Within ML-r2SCAN, Nb12Sn3Bi (Pmmm) is found to have a predicted E_g of 0.00 eV.

Within ML-HSE06, Cs6K5Rb10O6F9 (I4/mmm) is found to have a predicted E_g of 1.98 eV.